Learned estimates of DFT results for possibly hypothetical materials.

| Crystal | Theory | Remark | ρ [g/cm3] |
|---|---|---|---|
| amorphous (TeO2)0.58(GeO2)0.42 | ML-r2SCAN+rVV10 | a learned potential made the glass | 5.05 |
| amorphous Sn24Hf14Te62 | ML-r2SCAN+rVV10 | a learned potential made the glass | 6.43 |
| amorphous In18Te82 | ML-r2SCAN+rVV10 | a learned potential made the glass | 5.77 |
| amorphous (ZrO2)0.658(Al2O3)0.309(Ta2O5)0.034 | ML-r2SCAN+rVV10 | a learned potential made the glass | 4.79 |